These calculated values have been blurred a little, so none is exact.

Applied to In0.5Ga0.5As/InAs0.4375P0.5625 on InP(001), approximate HSE06 + SOC gives the hole barrier from the first layer into the second as 0.1 eV.
The approximate HSE06 functional places the transition level above valence band (+1/-1) for P on Ge's site next to S on Ge's site in diamond-cubic Ge (Fd-3m) (remark: at or just beyond a band edge in HSE06) at about 0.94 eV.
The upper bound on the migration barrier (within the (0 1 0) plane) obtained with approximate r²SCAN for migration of the Cr interstitial in ordered Hf0.5Zr0.5O2 (#7, ordered ferroelectric, net charge 0, unpaired electrons: 2) (remark: If the spin changes on the way, to 4 unpaired electrons, the barrier in r2SCAN could be as low as 1.94 eV; If the spin changes on the way, to 4 unpaired electrons, the barrier in HSE06 could be as low as 1.79 eV) is 2.96 eV.
The table lists the approximate HSE06 migration barrier (within the (0 0 1) plane) for Zr migration by the interstitial mechanism in AlN (P63mc, wurtzite, charge +2) as 1.4 eV.
For a SnSb2Te4/Sb2Te2Se van der Waals heterostructure (remark: this method failed a lab check: barrier for holes), approximate r2SCAN+rVV10 with HSE06 band edges gives the hole barrier from the lower sheet into the upper as -0.57 eV.
The migration barrier (in all three dimensions) for migration of the Mo interstitial in Y3Al5O12 (#230, garnet, doubly positive, unpaired electrons: 2), according to approximate r²SCAN, is 1.0 eV.
Q: What is the approximate r2SCAN+rVV10 work of separation for hexagonal TiSe(10-10) covered by hexagonal Cr2AlC(0001)? A: about 3.6 J/m².
Estimated migration barrier (in all three dimensions) for S-vacancy-assisted migration of S-site O in ZnS (#216, zinc-blende, net charge 0) (approximate HSE06): about 3.04 eV.
